A fitted model's guesses for real and hypothetical materials (not first-principles results):

| Crystal | Symmetry | Case | Functional | Remark | Formation energy of the defect with the Fermi level at mid-gap, under growth conditions that favour it [eV] |
|---|---|---|---|---|---|
| Li2Mg3SnP4 | Fddd, No. 70 | Na interstitial defect (Na_i) | an ML model of the study of a defect (r2SCAN, against HSE06's band edges) | further charges may be stable | 0.6 |